{"formula": "amorphous 60.8Al2O3–33.3TiO2–5.8La2O3 (mol%)", "xc": "ML-r2SCAN with HSE06's shift", "remark": "a learned potential made the glass; this method failed a lab check", "estimated Tauc band gap [eV]": 4.47}
{"formula": "amorphous 52.9ZnO–17.6In2O3–20SnO2–9.4GeO2 (mol%)", "xc": "ML-r2SCAN", "remark": "a learned potential made the glass", "static relative permittivity": 14.4}
{"formula": "CaHgSe2", "sg": "P3m1", "xc": "ML-r2SCAN", "estimated E_gap [eV]": 0.60}
{"formula": "amorphous Sb66As16Se18", "xc": "ML-r2SCAN+rVV10", "remark": "a learned potential made the glass", "modulus of elasticity in tension [GPa]": 30.0}